Estimates, from a fitted model

compound | ML-estimated electronic dielectric constant
Zr0.95Ti0.05O2: 4.9
HBrO3: 3.2
Zr3O3N2: 5.9
NdYbO3: 4.1
Fe2(SeO4)3: 3.7
Hf2Yb2O7 [Fd-3m]: 4.1
Ti3N4 (titanium(IV) nitride) [P63/m]: 13
MgTe3Zn2: 6.4